Estimates from a network trained on simulations for real and hypothetical materials.

* TaIr₄P₂ (space group P4₂/mnm, no. 136): ML-DFT-r2SCAN estimated VBM–CBM gap 0.00 eV
* Y₃Os₄Si₁₂ (space group Cmce, no. 64): ML-DFT-r2SCAN estimated VBM–CBM gap 0.00 eV
* MnBaGa (space group P6̄m2, no. 187): ML-DFT-r2SCAN estimated VBM–CBM gap 0.00 eV
* Sr₅La₃Ti₁₂InRh₁₅ (space group Imm2, no. 44): ML-DFT-r2SCAN estimated VBM–CBM gap 0.00 eV
* Fr₂LiCoF₆ (space group C2/m, no. 12): ML-r2SCAN+U estimated VBM–CBM gap 2.45 eV
* Sc₃Al₁₉Fe₁₈Ni (space group P2₁/m, no. 11): ML-DFT-r2SCAN estimated VBM–CBM gap 0.00 eV
* Ag₂Cr₃TaS₈ (space group Pmna, no. 53): ML-DFT-r2SCAN estimated VBM–CBM gap 0.35 eV
* Cu₃SnO₄ (space group P1̄, no. 2): ML-r2SCAN+U estimated VBM–CBM gap 0.60 eV
* Fe₅N (space group Pmma, no. 51): ML-DFT-r2SCAN estimated VBM–CBM gap 0.00 eV
* SrInCl₃ (space group Cmcm, no. 63): ML-r2SCAN+D4 estimated VBM–CBM gap 3.40 eV
* Mg₅O₄ (space group P4̄m2, no. 115): ML-DFT-r2SCAN estimated VBM–CBM gap 0.00 eV
* ScTe₃Bi₄ (space group P1̄, no. 2): ML-r2SCAN+rVV10 estimated VBM–CBM gap 0.00 eV
* Ti₆Mn₇Co₆Si₃Ge₄ (space group Pmc2₁, no. 26): ML-DFT-r2SCAN estimated VBM–CBM gap 0.00 eV
* Li₈TeCl₆ (space group Fm3̄m, no. 225): ML-r2SCAN+rVV10 estimated VBM–CBM gap 3.54 eV
* Pd₆Au₂Ga (space group P4₂/mnm, no. 136): ML-DFT-r2SCAN estimated VBM–CBM gap 0.00 eV
* Zr₇ScMo₂N₁₁ (space group P6₃/mmc, no. 194): ML-DFT-r2SCAN estimated VBM–CBM gap 0.00 eV
* Cs₂Ce₂SnS₆ (space group C2/m, no. 12): ML-DFT-r2SCAN estimated VBM–CBM gap 0.58 eV
* Ca₅YAl₂Cd₃ (space group Cmmm, no. 65): ML-DFT-r2SCAN estimated VBM–CBM gap 0.00 eV
* Ni₈Pd₂Zn (space group C2/m, no. 12): ML-DFT-r2SCAN estimated VBM–CBM gap 0.00 eV
* La₂TeMoRh₂O₁₂ (space group P2₁/c, no. 14): ML-DFT-r2SCAN estimated VBM–CBM gap 1.47 eV
* Sc₃CoSn₄ (space group Immm, no. 71): ML-DFT-r2SCAN estimated VBM–CBM gap 0.00 eV
* CuSeO₃·H₂O (space group R3̄, no. 148): ML-DFT-r2SCAN estimated VBM–CBM gap 1.50 eV
* ThMn3Co3Te2S10 (space group C2/m): ML-r2SCAN+rVV10 estimated VBM–CBM gap 0.00 eV
* BaPt₄P₆ (space group R3̄, no. 148): ML-DFT-r2SCAN estimated VBM–CBM gap 0.56 eV
* FeSr₂VN₄ (space group P3₁21, no. 152): ML-DFT-r2SCAN estimated VBM–CBM gap 1.05 eV
* MnZnCu (space group Im3̄m, no. 229): ML-DFT-PBEsol estimated VBM–CBM gap 0.00 eV
* Y₆RhBr₁₀ (space group P1̄, no. 2): ML-r2SCAN+rVV10 estimated VBM–CBM gap 0.15 eV
* Mg5Bi (space group R32): ML-DFT-r2SCAN estimated VBM–CBM gap 0.00 eV
* Ti₆Al₅Si₁₂ (space group Pnma, no. 62): ML-DFT-r2SCAN estimated VBM–CBM gap 0.00 eV
* NaBSe₂ (space group R3̄c, no. 167): ML-DFT-r2SCAN estimated VBM–CBM gap 2.30 eV
* CsLi₅BaSi₈O₂₀ (space group P1, no. 1): ML-DFT-r2SCAN estimated VBM–CBM gap 5.36 eV
* TiZn₅ (space group P6₃22, no. 182): ML-DFT-r2SCAN estimated VBM–CBM gap 0.00 eV